# Predictions of a model fitted to DFT for materials that may not exist

amorphous Si0.52Al0.45P0.03O1.79
functional: ML-DFT-r2SCAN
remark: a learned potential made the glass
static dielectric constant: 5.28

amorphous Zn0.66Ge0.22Ga0.12O1.28
functional: ML-DFT-r2SCAN
remark: a learned potential made the glass
static dielectric constant: 11.5

amorphous Hf0.38Zr0.33Ga0.29O1.86
functional: ML-DFT-r2SCAN
remark: a learned potential made the glass
static dielectric constant: 18.4

amorphous Nb0.9Si0.1O2.45
functional: ML-DFT-r2SCAN
remark: a learned potential made the glass
static dielectric constant: 20.7

amorphous Hf63Mo37 oxide
functional: ML-DFT-r2SCAN
remark: a learned potential made the glass
static dielectric constant: 16.3

amorphous La66B34 oxide
functional: ML-DFT-r2SCAN
remark: a learned potential made the glass
static dielectric constant: 19.3

amorphous Sb0.66Te0.19S0.15
functional: ML-DFT-r2SCAN
remark: a learned potential made the glass
static dielectric constant: 41.8

amorphous Ge0.82As0.15Sb0.03
functional: ML-DFT-r2SCAN
remark: a learned potential made the glass
static dielectric constant: 23.4